Inset: MnAs4; ML-estimated mean atomic volume = 18.35 Å³. Inset: FeInCr2; ML-estimated mean atomic volume = 13.89 Å³. Inset: NaHfCuF7; ML-estimated mean atomic volume = 13.50 Å³. Inset: MnCo2Sb; ML-estimated mean atomic volume = 13.50 Å³. Inset: LaFeSi3 (I4mm, no. 107); ML-estimated mean atomic volume = 17.30 Å³. Inset: Sb3Sr2; ML-estimated mean atomic volume = 34.1 Å³. Inset: LiBr0.45Cl0.55; ML-estimated mean atomic volume = 18.93 Å³.